Estimated by a model fitted to DFT

Formula; Case; Theory; Defect-pair binding energy for La_Al(0) + O_Al(+1) → La_Al–O_Al(+1) [eV]
corundum (Al2O3); La_Al substitution paired with O in place of one Al atom; ML-HSE06; 1.23